Calculated results with some random noise added

Task: estimate the approximate DFT-HSE06 result for a titanium-for-hafnium substitution adjacent to interstitial nitrogen (Ti_Hf–N_i) in monoclinic HfO2 (#14) (remark: Ti_Hf–N_i can rearrange into a lower defect).
Answer: (3+/2+) level relative to the valence band maximum 1.03 eV